Machine-learning estimates, not calculations

C2/m TaAs2 (10-1) deposited on Pnma SnSe (100) | estimated r2SCAN+rVV10 (remark: this method failed a lab check: work of separation) | work of separation 0.43 J/m²
Pbcm TlF (100) deposited on R-3m CuRhO2 (10-14) | estimated r2SCAN+rVV10 | work of separation 0.51 J/m²
R-3c Al2O3 (0001) deposited on F-43m CuBr (111)A | estimated r2SCAN+rVV10 | work of separation 0.72 J/m²
I4/mmm Hf3Te2 (001) deposited on Pnma GeS (100) | estimated r2SCAN+rVV10 (remark: this method failed a lab check: work of separation) | work of separation 0.33 J/m²
P63/mmc TaS2 (0001) deposited on Fm-3m ErAs (100) | estimated r2SCAN+rVV10 | work of separation 0.96 J/m²
R-3m NaInSe2(01-12) on Immm K2PtS2(011) | estimated r2SCAN+rVV10 | work of separation 0.27 J/m²
P63/mmc Ho (10-10) deposited on Pm-3m YMg (110) | estimated r2SCAN+rVV10 | work of separation 2.01 J/m²
P42/mnm SnO2(100) on R-3c Al2O3(11-23) | estimated r2SCAN+rVV10 | work of separation 1.27 J/m²
R-3 ZnSnF6 (11-20) deposited on R-3 ZnPdF6 (0001) | estimated r2SCAN+rVV10 | work of separation 0.19 J/m²
Pm-3n W (100) deposited on Pm-3m Ca3SnO (110) | estimated r2SCAN+rVV10 (remark: this method failed a lab check: work of separation) | work of separation 1.79 J/m²
Cmcm V2B3 (010) deposited on Pm-3n Nb3Sn (110) | estimated r2SCAN+rVV10 | work of separation 5.12 J/m²
P21/c Pd7Se2 (10-1) deposited on Fm-3m ScSe (100) | estimated r2SCAN+rVV10 | work of separation 2.27 J/m²
Pm-3m CoAl (110) deposited on Fm-3m Al (111) | estimated r2SCAN+rVV10 | work of separation 3.12 J/m²
P4/mmm Ba2Nb5O9(001) on Fm-3m Co2MnSn(100) | estimated r2SCAN+rVV10 | work of separation 3 J/m²
Fd-3m LuIr2 (100) deposited on Pm-3m TiRu (110) | estimated r2SCAN+rVV10 | work of separation 4.4 J/m²
I4/mcm Ir3Si(101) on Pm-3m HoHg(110) | estimated r2SCAN+rVV10 | work of separation 3.63 J/m²